* ML WSe₂/MoSi₂ (110) interface: ML-r2SCAN+rVV10 with HSE06 band edges (remark: this method failed a lab check) n-type Schottky barrier height 0.58 eV
* Cd3 O2 S1 in Cc, point defect Li_Cd: ML-r2SCAN+rVV10 with HSE06 band edges (remark: further charges may be stable) (0/-1) level relative to the valence band maximum 0.33 eV
* Sb (0001) on a wurtzite-type ZnO (112̄0) substrate: ML-r2SCAN+rVV10 (remark: this method failed a lab check) interfacial cleavage energy 0.56 J m-2
* Ga1 In2 Pt2 Rh4 Ta3 in P6̄m2: ML-r²SCAN formation energy per atom -0.56 eV per atom
* Ni (111) on an orthorhombic perovskite-type LaInO₃ (010) substrate: ML-r2SCAN+rVV10 with HSE06 band edges n-type Schottky barrier height 1.99 eV
* Be3B14 in R3m, (11-20) surface: ML-r²SCAN work function φ 4.65 eV
* Pnma NiSi(111) on I4/mmm TiGa3(112): ML-r2SCAN+rVV10 (remark: this method failed a lab check) work of separation (WoS) 3.08 J m-2
* β-AlGaO₃/β-AlGa₀.₅In₀.₅O₃, pseudomorphic on β-Al₀.₅Ga₁.₅O₃(010): an ML model of a dielectric-dependent hybrid with spin–orbit coupling (remark: this method failed a lab check) VBO (β-AlGaO₃ − β-AlIn₀.₅Ga₀.₅O₃) 0.00 eV
* Ba6Ga3Ag3PdRh2 in R3: ML-r²SCAN bulk modulus K 34.8 GPa
* Ba3 Nb1 O1 P3 in Pnma: ML-r2SCAN+rVV10 shear elastic modulus 18.9 GPa
* Fe1 P2 Se8 V1 in P1̄: ML-HSE estimated E_g 0.94 eV
* La4 Sb2 Te1 in I4/mmm: ML-r²SCAN estimated E_g 0.00 eV
* ML WS₂ covered by Ge₀.₈Nb₀.₂O₂.₁: ML-r2SCAN with hybrid band edges (remark: a learned potential made the glass; this method failed a lab check) conduction band offset (Ge₀.₈Nb₀.₂O₂.₁ minus WS₂) 0.57 eV
* Al2 Fe2 Ir1 Pd1 Ti2(001) surface in P4̄m2: ML-RPBE RPBE adsorption energy of CO -1.82 eV
* Sr₀.₅Ba₀.₅TiO₃/KNb₀.₇₅Ta₀.₂₅O₃, pseudomorphic on La₀.₅Bi₀.₅Al₀.₂₅Sc₀.₇₅O₃(001): an ML model of a dielectric-dependent hybrid with spin–orbit coupling (remark: this method failed a lab check) VBO (Ba₀.₅Sr₀.₅TiO₃ − KTa₀.₂₅Nb₀.₇₅O₃) 0.27 eV
* Si-Mg-O-N glass (cation ratio Si:Mg = 71:29, N/(N+O) = 0.21): an ML model of a learned potential density 2.60 g/cc
* Al6 Au3 Ga7 Ho3 Si14 in R3̄c: ML-r²SCAN room-temperature resistivity 41.3 uOhm cm
* Pd (111) on a B-type pentoxide-type Nb₂O₅ (110) substrate: ML-r2SCAN+rVV10 with HSE06 band edges n-type Schottky barrier height 1.68 eV
* tetragonal SrZnF₄ (001)/rhombohedral LaGaO₃ (011̄2): ML-r2SCAN+rVV10 with HSE06 band edges VBO (SrZnF₄ − LaGaO₃) -3.09 eV
* NiBi (nickel bismuthide) in Fm3̄m, paired Bi-on-Ni and Ni-on-Bi antisites, charge: 0: ML-r2SCAN+rVV10 swap energy ΔE_swap for two nearby atoms 3.12 eV
* Ir1 Pd1 Sc1 Zn1 in P4̄2m: ML-r²SCAN formation energy per atom -0.76 eV per atom
* Ag1 In2 Pd1 Sr3 in P3̄: ML-r²SCAN bulk modulus K 34.7 GPa
* Ca2 Rh1 Si1 in P2₁/c: ML-r²SCAN estimated E_g 0.00 eV
* Cs1 O1 Pb1 Se2 in P1̄: ML-HSE estimated E_g 1.76 eV